Surrogate-model predictions for known or invented materials (not first-principles results).

Zn₂InSi in P6₃/mmc by ML-r2SCAN meta-GGA → predicted energy band gap 0.00 eV
Th(100) (Fm-3m) on CrB(010) (Cmcm) by ML-r2SCAN+rVV10 (remark: this method failed a lab check) → ideal work of separation 4.05 J m-2
Sr₂ZnP₆Pb₃O₂₄ in C2/m by ML-r2SCAN meta-GGA → total (electronic + ionic) dielectric constant 12.0
Gd₂NiZrO₆ in Ibca by ML-HSE06 hybrid DFT (remark: without LO-TO splitting) → maximum zone-center phonon frequency (no LO-TO splitting) 693 1/cm
(01-13)-oriented CaCu₂Se₂ surface in P-3m1 by ML-r2SCAN meta-GGA → ionisation energy 4.15 eV
K₇Cl₁₆ in P1 by ML-r2SCAN+U → shear elastic modulus 4.81 GPa
Tl2YInI6 in R3 by ML-r2SCAN+rVV10 → CBM effective mass 1.32 m_0
In₃PO₄ in P6₃, substitutional Zn on the O site by ML-r2SCAN with HSE06 band edges (remark: further charges may be stable) → E(1-/0) - E_VBM 0.59 eV
LiCl(001) (rock salt structure)–Cd(0001) interface by ML-r2SCAN+rVV10 with HSE06 band edges → electron injection barrier 3.66 eV
(111)-oriented Zr₂NiZn surface in P4/mmm by ML-r2SCAN meta-GGA → CH₃ adsorption energy (r2SCAN) -0.22 eV
Rb₃CdCl₅ in I4/mcm by ML-r2SCAN+rVV10 → predicted energy band gap 4.09 eV
BaCa11Fe8O24 in C2/m, (110) surface by ML-r2SCAN+U → surface formation energy 1.09 J m-2